Machine-learning estimates for real and hypothetical materials (not first-principles results):

With ML-r²SCAN, we obtain for Al2O3 with a crystalline Zr3AlN4 overlayer (remark: a learned potential made the glass; this method failed a lab check) an effective work function of 4.0 eV.

With an ML model of a dielectric-dependent hybrid + spin-orbit coupling, we obtain for the AgNb0.25Ta0.75O3/CaSnO3 heterojunction on LSAT(001) (remark: this method failed a lab check) an electron barrier from the first layer into the second of 1.1 eV.

With ML-r²SCAN+rVV10 with HSE06 band edges, we obtain for the Ni3Sn4(001) [C2/m]/Bi2Se3O10(110) [C2/c] interface (remark: this method failed a lab check) an electron barrier of 1.4 eV.

With ML-r²SCAN+rVV10, we obtain for tetragonal CoMnScP2 (I-4m2) (remark: without LO-TO splitting) a highest zone-center phonon of 446 cm⁻¹.

Calculations on triclinic La31HgO48 (P-1) with ML-r²SCAN yield a shear modulus of 43 GPa.

Calculations on a (010)-oriented surface of monoclinic NbCuTe2 (P2_1/m) with ML-r²SCAN yield a surface energy of 0.3 J/m².

Calculations on the (100) surface of AlSCl (Pnma) with ML-r²SCAN+rVV10 yield an ionization energy of 7.5 eV.

Calculations on glassy Hf–Ta–O–N (36.2 at.% Hf, 2.3 at.% Ta, 28.3 at.% O and 33.2 at.% N) with ML-r²SCAN+rVV10 (remark: a learned potential made the glass) yield a Young's modulus of 167 GPa.

Calculations on Y4AuN3 (P-6m2) with ML-r²SCAN (remark: without LO-TO splitting) yield a highest zone-center phonon of 485 cm⁻¹.

Calculations on TiAl(101) deposited on fluorite-structured PbF2(110) with ML-r²SCAN+rVV10 with HSE06 band edges yield an electron barrier of 2.0 eV.

With ML-r²SCAN, we obtain for rhombohedral HfPa2O7 (R-3m) a bulk modulus of 214 GPa.

With ML-r²SCAN+rVV10, we obtain for cubic Ga2CoV (Fm-3m) a shear modulus of 67 GPa.

Calculations on trigonal Cr3Zr5ThC5N3 (P-3m1) with ML-r²SCAN yield a predicted band gap of 0.0 eV.

Calculations on a (010)-oriented surface of monoclinic Ta8AsS (C2/m) with ML-r²SCAN yield a work function of 4.1 eV.

With ML-HSE06 on a learned potential's paths, we obtain for Gd vacancy diffusion in Al5Gd3O12 garnet (ion charge: 3, path: the easiest) a migration barrier of 3.2 eV.

With ML-r²SCAN+rVV10, without spin-orbit coupling, averaged at 300 K, over all directions, we obtain for monoclinic IrB26N27 (Cm) a mean hole mass of 2.4 mₑ.